A fitted model's guesses for real and hypothetical materials (not simulated directly):

1. Pb (001)/X1 oxyorthosilicate-type La2SiO5 (−101): ML-r²SCAN+rVV10 (remark: this method failed a lab check) adhesion work (no more than twice the surface energy of the metal) 0.453 J/m2
2. Ni (001)/Ga2O3 (11−20) (corundum type): ML-r²SCAN+rVV10 (remark: this method failed a lab check) adhesion work (no more than twice the surface energy of the metal) 2.03 J/m2
3. Ru (0001)/K2NiF4-type Sr2TiO4 (001): ML-r²SCAN+rVV10 (remark: this method failed a lab check) adhesion work (no more than twice the surface energy of the metal) 1.08 J/m2
4. Pb (001)/monoclinic tungsten trioxide-type WO3 (001): ML-r²SCAN+rVV10 (remark: this method failed a lab check) adhesion work (no more than twice the surface energy of the metal) 0.54 J/m2
5. Cr(110) on MoO2(010) (tugarinovite structure): ML-r²SCAN+rVV10 (remark: this method failed a lab check) adhesion work (no more than twice the surface energy of the metal) 3.31 J/m2
6. CuAu (101)/fluorite-type CeO2 (111): ML-r²SCAN+rVV10 (remark: this method failed a lab check) adhesion work (no more than twice the surface energy of the metal) 1.01 J/m2
7. Ag (111)/MnP-type NiSi (111): ML-r²SCAN+rVV10 (remark: this method failed a lab check) adhesion work (no more than twice the surface energy of the metal) 2.22 J/m2
8. Au (111)/baryte-type BaSO4 (001): ML-r²SCAN+rVV10 (remark: this method failed a lab check) adhesion work (no more than twice the surface energy of the metal) 0.432 J/m2
9. V (110)/lithium niobate-type LiNbO3 (11−20): ML-r²SCAN+rVV10 (remark: this method failed a lab check) adhesion work (no more than twice the surface energy of the metal) 3.04 J/m2
10. Al3Sc (111)/TaN-terminated ε-Fe2N-type Ta2N (11−21): ML-r²SCAN+rVV10 (remark: this method failed a lab check) adhesion work (no more than twice the surface energy of the metal) 3.04 J/m2
11. Y (0001)/lithiophosphate-type Li3PO4 (010): ML-r²SCAN+rVV10 (remark: this method failed a lab check) adhesion work (no more than twice the surface energy of the metal) 0.82 J/m2
12. In (101)/lithium niobate-type LiNbO3 (11−20): ML-r²SCAN+rVV10 (remark: this method failed a lab check) adhesion work (no more than twice the surface energy of the metal) 0.478 J/m2